Machine-learning estimates, not calculations

W (110) [Im-3m]/Ag (110) [Fm-3m]; ML-r²SCAN+rVV10; W_sep: 2.86 J m-2
Ni3Si (110) [Pm-3m]/Sr3Ti2O7 (001) [I4/mmm]; ML-r²SCAN+rVV10 (remark: this method failed a lab check: work of separation); W_sep: 1.5 J m-2
YSi2 (10-11) [P6/mmm]/Bi4Se3 (0001) [R-3m]; ML-r²SCAN+rVV10; W_sep: 0.6 J m-2
Fm-3m CeO2(110) on R-3m Bi2GeTe4(0001); ML-r²SCAN+rVV10; W_sep: 0.37 J m-2
FeAl6 (001) [Cmcm]/Fe2B (101) [I4/mcm]; ML-r²SCAN+rVV10; W_sep: 3.69 J m-2
Li (110) [Im-3m]/BaAg5 (10-10) [P6/mmm]; ML-r²SCAN+rVV10; W_sep: 1.58 J m-2
Nb3Se4 (11-20) [P63/m]/WSe2 (0001) [P63/mmc]; ML-r²SCAN+rVV10 (remark: this method failed a lab check: work of separation); W_sep: 0.19 J m-2
Pt3Sn (111) on top of MoSi2 (001); ML-r²SCAN+rVV10 (remark: this method has passed no lab check, and failed one on pairs that react); W_sep: 3.56 J m-2
TiAl3 (001) [I4/mmm]/LiGa (100) [Fd-3m]; ML-r²SCAN+rVV10; W_sep: 2.13 J m-2
Ag (001) on top of NbC (110); ML-r²SCAN+rVV10 (remark: this method has passed no lab check, and failed one on pairs that react); W_sep: 2.37 J m-2
Nb5B6 (010) [Cmmm]/SiO2 (10-10) [P3221]; ML-r²SCAN+rVV10 (remark: this method failed a lab check: work of separation); W_sep: 3.54 J m-2
TaB (001) [Cmcm]/Y3Ge4 (001) [Cmcm]; ML-r²SCAN+rVV10; W_sep: 2.77 J m-2
ZnSe (110) [F-43m]/Sr2Ta2O7 (010) [Cmcm]; ML-r²SCAN+rVV10; W_sep: 0.75 J m-2
F-43m BAs(100) on Pmn21 AgCd2GaS4(100); ML-r²SCAN+rVV10; W_sep: 1.29 J m-2
Sb (0001) on top of Ta-terminated tungsten carbide-structured TaN (10−11); ML-r²SCAN+rVV10 (remark: this method has passed no lab check, and failed one on pairs that react); W_sep: 2.56 J m-2
PtIn2 (110) [Fm-3m]/NbTe4 (100) [P4/mcc]; ML-r²SCAN+rVV10; W_sep: 0.89 J m-2
P63/mmc La(0001) on P21/c MoO2(010); ML-r²SCAN+rVV10; W_sep: 2.98 J m-2
NbRu (101) [P4/mmm]/Hf3Te2 (001) [I4/mmm]; ML-r²SCAN+rVV10; W_sep: 1.46 J m-2
ScB12 (110) [Fm-3m]/CuAlS2 (110) [I-42d]; ML-r²SCAN+rVV10 (remark: this method failed a lab check: work of separation); W_sep: 1.99 J m-2
P-3m1 HfTe2(0001) on Fm-3m ThO2(111); ML-r²SCAN+rVV10 (remark: this method failed a lab check: work of separation); W_sep: 0.56 J m-2
VTc (100) [Pm-3m]/AlGaN2 (010) [Pmc21] [wurtzite (10-10)]; ML-r²SCAN+rVV10 (remark: this method failed a lab check: work of separation); W_sep: 3.11 J m-2
NiAl (110) on top of Ta2Si (112); ML-r²SCAN+rVV10 (remark: this method has passed no lab check, and failed one on pairs that react); W_sep: 3.28 J m-2
P6/mmm SrAg5(0001) on P41212 SiO2(101); ML-r²SCAN+rVV10 (remark: this method failed a lab check: work of separation); W_sep: 2.09 J m-2
W (110) on top of La2SiO5 (100); ML-r²SCAN+rVV10 (remark: this method failed a lab check: a work of adhesion's change between two substrates); W_sep: 1.4 J m-2